Calculated results with some random noise added

At the approximate HSE06 level, a V$_{Ge}$-Si$_{Ge}$ pair in diamond-cubic germanium in Fd-3m, no. 227 shows a pairing energy (isolated defects minus complex) for neutral defects of -0.4 eV.
According to approximate HSE06, an Au$_{Si}$-Al$_{Si}$ pair in diamond cubic silicon in Fd-3m, no. 227 has a pairing energy (isolated defects minus complex) for (Al$_{Si}$–Au$_{Si}$)[1+] formed from Al$_{Si}$[1-] + Au$_{Si}$[1+] + h⁺ of 1.29 eV.
According to approximate HSE06, Cd on Ga's site next to In on Ga's site in wurtzite GaN in P63mc has a pairing energy (isolated defects minus complex) for Fermi level at the valence band maximum of 0.1 eV.
According to approximate HSE06, Ca on Y's site next to a vacancy of Y in cubic Y2O3 in Ia-3 (remark: the host may rearrange around Ca_Y–v_Y(+1); the host may rearrange around v_Y(+2); a lower state of v_Y(+2) may be missing) has a pairing energy (isolated defects minus complex) for (Ca$_{Y}$–V$_{Y}$)[1+] formed from Ca$_{Y}$[1-] + V$_{Y}$[2+] of 0.57 eV.